Task: estimate the ML-r²SCAN result for Na2TiTeO6 (R3) (remark: without LO-TO splitting).
Answer: maximum zone-center phonon frequency (no LO-TO splitting) 729 cm⁻¹

Task: estimate the ML-r²SCAN result for La6 O12 W1 (R-3, No. 148) (remark: without LO-TO splitting).
Answer: maximum zone-center phonon frequency (no LO-TO splitting) 744 cm⁻¹

Q: What does ML-r2SCAN+rVV10 give for Cu1 P1 Se2 (Pbcn, No. 60) (remark: without LO-TO splitting)?
A: The maximum zone-center phonon frequency (no LO-TO splitting) is 436 cm⁻¹.

Q: What does ML-PBEsol+U give for CuWO4 (P-1) (remark: without LO-TO splitting)?
A: The maximum zone-center phonon frequency (no LO-TO splitting) is 919 cm⁻¹.

Task: estimate the ML-r2SCAN+U result for Au3 Hf2 In1 Mg1 O9 (C2/c, No. 15) (remark: without LO-TO splitting).
Answer: maximum zone-center phonon frequency (no LO-TO splitting) 737 cm⁻¹

Task: estimate the ML-r2SCAN+U result for O4 S1 Ti1 (P2_1/c, No. 14) (remark: without LO-TO splitting).
Answer: maximum zone-center phonon frequency (no LO-TO splitting) 1111 cm⁻¹

Task: estimate the ML-r2SCAN+U result for K2 Na1 O3 Tl1 (P2_1/c, No. 14) (remark: without LO-TO splitting).
Answer: maximum zone-center phonon frequency (no LO-TO splitting) 535 cm⁻¹

Task: estimate the ML-r²SCAN result for double perovskite Ba2SmSbO6 (remark: without LO-TO splitting).
Answer: maximum zone-center phonon frequency (no LO-TO splitting) 771 cm⁻¹

Task: estimate the ML-r2SCAN+rVV10 result for Ag1 Ge2 Te4 Y1 (R3m, No. 160) (remark: without LO-TO splitting).
Answer: maximum zone-center phonon frequency (no LO-TO splitting) 187 cm⁻¹

Task: estimate the ML-r²SCAN result for U3Zn4W2O18 (C2/c) (remark: without LO-TO splitting).
Answer: maximum zone-center phonon frequency (no LO-TO splitting) 861 cm⁻¹

Q: What does ML-r2SCAN+U give for B3 Cr1 O7 Sr1 (Cmme, No. 67) (remark: without LO-TO splitting)?
A: The maximum zone-center phonon frequency (no LO-TO splitting) is 1211 cm⁻¹.

Q: What does ML-r²SCAN give for O4 Rh1 Y1 Zn1 (Imma, No. 74) (remark: without LO-TO splitting)?
A: The maximum zone-center phonon frequency (no LO-TO splitting) is 611 cm⁻¹.